A fitted model's guesses for materials that may not exist:

| formula | space group | theory | electron band mass [m_e] |
|---|---|---|---|
| Lu2Se4Zn | P-3m1, no. 164 | ML-r2SCAN+rVV10 | 0.43 |
| BrCl5Cs6 | C2/m, no. 12 | ML-r2SCAN+rVV10 | 0.42 |
| Cd2HfO24Se6Th | P63/m, no. 176 | ML-r²SCAN | 0.78 |
| Cu4O9Sc4 | P21/m, no. 11 | ML-r2SCAN+U | 3.7 |
| Ba2F2O9Ti4 | P-6m2, no. 187 | ML-r²SCAN | 2.25 |
| Al3Ca2F9Sn | P-3m1, no. 164 | ML-r²SCAN | 0.79 |
| Au3Cs2Li3O18Ta6 | Cmcm, no. 63 | ML-r²SCAN | 1.05 |
| Ca3Mg9Na4O24Ta4 | P-1, no. 2 | ML-r²SCAN | 1.60 |
| BiScWO6 | P-31c | ML-r²SCAN | 0.83 |
| Ca2ClF2I | Immm, no. 71 | ML-r2SCAN+rVV10 | 0.74 |
| Cd3O16P4Sc2 | I-42m, no. 121 | ML-r²SCAN | 0.54 |
| CrF6NaRb2 | I4/mmm, no. 139 | ML-r2SCAN+U | 4.8 |
| Ca2Cl2O2 | C2/m, no. 12 | ML-r²SCAN | 1.79 |
| Ca2HfMnS6 | I4/m, no. 87 | ML-r2SCAN+U | 0.49 |
| Bi2MnSe4 | C2/m, no. 12 | ML-r²SCAN | 0.30 |
| GeSe2Sn | P21/c, no. 14 | ML-r2SCAN+rVV10 | 0.31 |
| Ac2H2IP | P-3m1, no. 164 | ML-r²SCAN | 0.44 |
| CCd2CuNbO13Sc4 | P-3, no. 147 | ML-r2SCAN+rVV10 | 1.61 |
| Sc2Se4Sr | Pnma, no. 62 | ML-r²SCAN | 0.66 |
| BiCaCrO6W | Pc, no. 7 | ML-r2SCAN+U | 1.67 |
| Ag2CuO6Pt2 | C2/m, no. 12 | ML-r²SCAN | 2.41 |
| Ge3NbO9Rb | R-3, no. 148 | ML-r2SCAN, without spin-orbit coupling, over all directions | 2.18 |
| NiO6PuSm | P-31c, no. 163 | ML-r2SCAN+U | 17.5 |
| Ta2As4O11 | P-1 | ML-r²SCAN | 2.61 |
| Mg3Sb2Se12Si3 | P21/m, no. 11 | ML-r2SCAN+rVV10 | 0.72 |
| C16H14O2S | P-1, no. 2 | ML-r2SCAN+rVV10 | 6.4 |
| SrHfSi3O9 | P-6c2 | ML-r²SCAN | 0.54 |
| AgAlCdS4Zn | I-4, no. 82 | ML-r2SCAN+rVV10 | 0.226 |
| Cl2F4TcTl2 | C2/m, no. 12 | ML-r²SCAN | 16.5 |
| As2Au | P21/c, no. 14 | ML-r²SCAN | 0.222 |
| C9F9N3O2 | P-1 | ML-r2SCAN+rVV10 | 6.4 |
| S10SnZn9 | C2, no. 5 | ML-r²SCAN | 0.54 |